# Learned estimates of DFT results for materials that may not exist (not simulated directly)

Calculations on Ni2Ga2In2ZrY(0001) surface in P3m1, no. 156 with ML-DFT-r2SCAN yield an E_vac − EF of 4.0 eV.
With ML-r2SCAN with HSE06's shift, we obtain for amorphous S44Se56 (remark: a learned potential made the glass; this method failed a lab check) a predicted Tauc band gap of 1.8 eV.